Predictions of a model fitted to DFT (not simulated directly).

When RbAgSnBi2 in C2/m is calculated with ML-DFT (r2SCAN), the G is 9.3 GPa.
When V_Li in LiY2CuSe4 in Pmc21 is calculated with ML-r2SCAN with HSE06 band edges (remark: further charges may be stable), the acceptor level (0/−) above E_v is 0.11 eV.
We ran ML-DFT (r2SCAN) on Ca2Pd3ZnSi4 in P-4m2 and found that its Drude plasma frequency is 5.40 eV.
We ran ML-r2SCAN+rVV10 on a (100)-oriented surface of Tb3CrSe6 in Pnnm (from the bulk band edges) (remark: 4f levels left out) and found that its valence band maximum below the vacuum level is 5.53 eV.
When Zr12MnSi2B4Pd2 in R3m is calculated with ML-DFT (r2SCAN), the G is 61 GPa.
We ran ML-r2SCAN+rVV10 with HSE06 band edges on CsAuCl3(001) covered by polar orthorhombic ZrO2(100) and found that its valence band discontinuity ΔE_v (positive if higher in ZrO2) is -2.12 eV.
We ran ML-DFT (r2SCAN) on Cu4Ir8RuRh3 in C2 and found that its formation energy per atom is 0.02 eV per atom.
We ran ML-DFT (r2SCAN) on RuZn4 in I4/m and found that its incompressibility is 137 GPa.
When GdNiAl4 in Cmcm is calculated with ML-DFT (r2SCAN), the G is 67 GPa.
We ran ML-DFT (r2SCAN) on Mg2SnPt3O8 in Pbam and found that its r2SCAN-BTE orientationally averaged lattice thermal conductivity at room temperature in the isotopically pure limit is 13.9 W m⁻¹ K⁻¹.
We ran ML-r2SCAN+rVV10 on Na2AlGaTe4 in Pc and found that its estimated band-gap energy is 2.08 eV.
We ran ML-HSE06 + spin-orbit coupling on the junction between Si1−xSnx (x = 0.09375) and Si1−xGex (x = 0.90625) on Ge(110) (remark: this method failed a lab check) and found that its conduction band discontinuity ΔE_c (positive if higher in Si0.09375Ge0.90625) is 0.32 eV.
When Tl2Au2ThTe4 in C2/m is calculated with ML-hybrid DFT (HSE06), the estimated band-gap energy is 1.08 eV.
When the junction between InAs and InAs1−xPx (x = 0.8125) on InP(001) is calculated with ML-HSE06 + spin-orbit coupling (remark: this method failed a lab check), the valence band discontinuity ΔE_v (positive if higher in InAs) is 0.47 eV.
When FrCsSc2F8 in P-4m2 (temp. 300 K) is calculated with ML-DFT (r2SCAN), the κ_lat without phonon-isotope scattering is 1.09 W m⁻¹ K⁻¹.
When an Er3Si5 contact to GaN(10-10) is calculated with ML-DFT (r2SCAN), the interface energy is 0.12 J/m².